About these data: all values are estimated by a machine-learned model of the named method and are neither calculated nor measured. Some random noise has been added.

Result for Mg on Si's site next to interstitial Mn in zinc-blende SiGe (F-43m, an ordered alloy), ML-DFT-HSE06 level, pairing energy for neutral defects (positive means attraction): about 1.9 eV.
For a system consisting of a complex of a nickel atom occupying a germanium lattice site and a vanadium atom occupying a germanium lattice site in zinc blende SiGe (ordered alloy phase), the ML-DFT-HSE06 pairing energy (neutral defects, positive means attraction) is about 1.0 eV.
The ML-DFT-HSE06 data give the E$_{b}$ (> 0 is attractive) for neutral pair from neutral constituents for the chromium-tin pair (CrGe–SnSi) in zinc-blende SiGe (F$\bar{4}$3m, an ordered alloy) as 0.4 eV.
For the trap binding energy (last interstitial only, all species neutral, positive if trapped) for diamond-cubic Ge containing an extra nitrogen atom between lattice sites attached to the vacancy-dopant cluster AsV, the ML-DFT-HSE06 value is 2.94 eV.
What does ML-DFT-HSE06 give for the binding energy (positive if they attract) (between neutral defects) of Sr_{Si}-Pd_{Si} in zinc blende SiGe (an ordered alloy)? 1.4 eV.
ML-DFT-HSE06 | the vacancy-centred AlAs3V cluster in diamond cubic Si | total binding energy (energy released on assembling the neutral cluster from isolated neutral defects) | 6.4 eV
Applied to the boron interstitial trapped by the Se4V complex in diamond cubic Si (Fd-3m), ML-DFT-HSE06 gives the trap binding energy (last interstitial only, all species neutral, positive if trapped) as 2.70 eV.
The table lists the ML-DFT-HSE06 incremental binding energy (separate cluster and interstitial minus the combined complex, all neutral) for the manganese interstitial added to a cluster of one B substituted next to a vacancy in Si-I as 4.0 eV.
This section concerns the As_Si–La_Si center in zinc blende Si0.5Ge0.5 (F-43m, an ordered alloy), whose complex binding energy (neutral pair from neutral constituents, isolated defects minus complex) in ML-DFT-HSE06 is 1.3 eV.
For a nearest-neighbor Re_Si–N_i pair in Si, we find the ML-DFT-HSE06 E_b (positive if bound) for neutral defects to be 1.7 eV.
The pairing energy (neutral defects, positive if bound) obtained with ML-DFT-HSE06 for the Co–S complex (CoSi–SGe) in zinc-blende Si₀.₅Ge₀.₅ (No. 216, atomically ordered alloy) is 2.3 eV.
The trapping energy (energy released when the neutral cluster binds one more neutral interstitial) for silicon containing the Ru_i defect attached to a single MgV defect, according to ML-DFT-HSE06, is about 2.65 eV.
